Estimates, from a fitted model

For each compound: ML-estimated bulk modulus B [GPa]; ML-estimated thermal conductivity [W/(m K)]
CaFeSbF = 65 2.51
LiBiTe2 = 30.4 0.70
Ti0.184Si0.736Se = 30.3 2.17
SbS2 (space group P21/c) = 27.6 2.10
In3Cu7Ni = 122 77
Tm4MgZr4ZnO16 = 166 2.16
PrGeBO5 = 143 3.11
Nd3Mn2Co3O11 = 155 2.65
ZrBC = 226 51
Mg2KNi2 = 28.9 29.1
CsRe2O6 = 140 3.98
Ba0.96Eu0.04TiO3 = 124 3.76
Sc5Ge4 = 94 2.48
Sc4Bi2O9 = 117 2.98
Ge0.55Cu0.45 = 102 39.8
Na3.5Li1.5Co3 = 23.7 26.0